ML-r2SCAN+rVV10 predicts that HfGe3O8 [Pmmm] has a G-modulus of 140 GPa.

ML-r2SCAN+rVV10 gives amorphous As33Ge25Sb7Te35 (remark: a learned potential made the glass) a Young's modulus of 27.3 GPa.

ML-r2SCAN, quasi-harmonic to first order predicts that Y4TlS2 [Cmcm] has a r2SCAN-calculated average linear thermal expansivity at T = 300 K of 11.1 10⁻⁶/K.

ML-DFT-r2SCAN gives CaY5Mg6 [Immm] an incompressibility of 40.6 GPa.